Values estimated by a neural network for real and hypothetical materials (not first-principles results).

[ML-r²SCAN+rVV10] H6C9S3Cl6O5 (P-1): hole effective mass mh* = 7 m_0